Estimates, from a fitted model

Table. ML-estimated highest optical phonon frequency [cm⁻¹].
Ag2FeO4 640
LiAlF4 (I4_1/a) 670
Y2Li0.5Pb0.5O4 670
CsHCBr2O2 (P2_1/c) 2700
RbAsF4 630
BaGeTeSe 210
LiClO3 1000
Er9Sm10Te27 170